Estimated by a model fitted to DFT

In2O3 (11−20) (corundum structure) covered by Hf (0001) by ML-predicted r2SCAN+rVV10 (remark: this method failed a lab check: a work of adhesion's change between two substrates) -> work of interfacial separation per unit area 4.79 J/m^2